crystal & space group & functional & remark & ω$_{max}$(Γ) [cm-1] \\
\hline
double perovskite MoCoBa$_{2}$O$_{6}$ & - & ML-r2SCAN+U & without LO-TO splitting & 775 \\
MoHfS$_{4}$ & P2/c & ML-r2SCAN & without LO-TO splitting & 401 \\
Mo$_{2}$Cu$_{3}$Mg$_{4}$Li$_{3}$O$_{12}$ & P-1 & ML-r2SCAN+U & without LO-TO splitting & 724 \\
Ag2MgSiSe3S & Pc & ML-r2SCAN+rVV10 & without LO-TO splitting & 471 \\